crystal; symmetry; theory; remark; result
a-Ge₇Se₃₃Te₆₀; -; ML-r²SCAN+rVV10; a learned potential made the glass; energy of formation 0.07 eV/atom
LiZn2InS4; I-42m; ML-r²SCAN+rVV10; -; ΔHf -1.03 eV/atom
amorphous SiO₂/HfO₂ gate stack with 50% Te–50% Ti oxide dipole layer; -; ML-DFT-r2SCAN; "a learned potential made the glass; this method failed a lab check; the HfO2 is largely crystalline"; threshold-voltage change (ΔVTH) -0.604 V
InP/ZnTe (substrate: InP(110)); -; ML-HSE06 with spin–orbit coupling; this method failed a lab check; electron barrier from InP into ZnTe 1.07 eV
AuZn₂GaAl; P2₁/m; ML-DFT-r2SCAN; -; predicted band-gap energy 0.00 eV
a-Si₀.₄₆La₀.₃₂Al₀.₂₂O₁.₇₃; -; ML-r²SCAN+rVV10; a learned potential made the glass; modulus of elasticity 80 GPa
BaLaAuSe2S; Cmcm; ML-r²SCAN+rVV10, without spin-orbit coupling, averaged at 300 K, over all directions; -; ⟨mh*⟩ 0.83 m₀
Ge₂YGa₂; P4/mbm; ML-DFT-r2SCAN; -; Drude plasma frequency 5.23 eV
TiV₂Si(010) surface; Ama2; ML-RPBE; -; OH adsorption energy (RPBE) -2.02 eV
Nd₂GeCl₂; P3̄m1; ML-r²SCAN+rVV10; -; average LTC at 300 K excluding isotope scattering, from r2SCAN Boltzmann transport calculations 5.0 W/(m·K)
MgSe/Hg₀.₃₁₂₅Mg₀.₆₈₇₅S₀.₈₇₅Te₀.₁₂₅ (substrate: CdS(110)); -; ML-HSE06 with spin–orbit coupling; this method failed a lab check; hole barrier from MgSe into Hg₀.₃₁₂₅Mg₀.₆₈₇₅S₀.₈₇₅Te₀.₁₂₅ -0.52 eV
Ag(110)/ML arsenene; -; ML-r²SCAN+rVV10; -; unrelaxed interfacial cleavage energy 0.84 J/m²